Task: estimate the ML-DFT-r2SCAN result for PtRh₂Sc₃ (P4/mmm, no. 123).
Answer: formation energy per atom -1.14 eV/atom

Q: What does ML-r2SCAN with hybrid band edges give for the amorphous Ge₀.₇Zr₀.₃O₂/4H-SiC interface (remark: a learned potential made the glass; this method failed a lab check)?
A: The electron injection barrier is 0.41 eV.